# Surrogate-model predictions for materials that may not exist (not calculations)

Calculations on Er on Zr's site in ZrO2 [Pbca] with ML-HSE06 hybrid DFT (remark: further charges may be stable; 4f levels left out) yield a transition level above valence band (0/-1) of 0.6 eV.
Calculations on a substitutional Mg impurity at the Dy site in hexagonal dysprosium oxide with ML-r2SCAN with HSE06 band edges (remark: further charges may be stable; 4f levels left out) yield a transition level above valence band (0/-1) of 0.9 eV.
With ML-HSE06 hybrid DFT, we obtain for a substitutional Li impurity at the Sr site in In₂Sr₂O₅ [Ibam, #72] (remark: further charges may be stable) a transition level above valence band (0/-1) of 0.2 eV.
With ML-r2SCAN+rVV10 with HSE06 band edges, we obtain for a substitutional La impurity at the In site in Ga₃InAs₄ [P4̄3m, #215] (remark: further charges may be stable) a transition level above valence band (0/-1) of 1.4 eV.
Calculations on Sb vacancy in TiIrSb [F-43m] with ML-r2SCAN with HSE06 band edges (remark: further charges may be stable) yield a transition level above valence band (0/-1) of 0.7 eV.
With ML-HSE06 hybrid DFT, we obtain for interstitial S in ZnB₄S₇ [Pmn2₁, #31] (remark: further charges may be stable) a transition level above valence band (0/-1) of 2.6 eV.
Calculations on a substitutional O impurity at the Te site in ScTe₂ [P2₁/c, #14] with ML-r2SCAN+rVV10 with HSE06 band edges (remark: further charges may be stable) yield a transition level above valence band (0/-1) of 0.2 eV.
With ML-DD-RSH-CAM, we obtain for a substitutional N impurity at the O site in scandium oxide [Ia3̄, #206] (remark: further charges may be stable) a transition level above valence band (0/-1) of 3.3 eV.